Estimated by a model fitted to DFT

Within ML-predicted r²SCAN+rVV10, Im-3m Fe(110) on Cmcm CrB(010) is found to have an interfacial work of separation of 5.85 J/m2.

Fd-3m PrMg2(110) on Pm-3m TiRu(110) was studied in ML-predicted r²SCAN+rVV10, where its interfacial work of separation equals 2.97 J/m2.

the interface between TiN (001) and BaF2 (110) was studied in ML-predicted r²SCAN+rVV10 (remark: this method failed a lab check: a work of adhesion's change between two substrates), where its interfacial work of separation equals 0.58 J/m2.

Within ML-predicted r²SCAN+rVV10, Pd3Sn (110) (Pm-3m) on top of NbIr3 (111) (Pm-3m) is found to have an interfacial work of separation of 3.81 J/m2.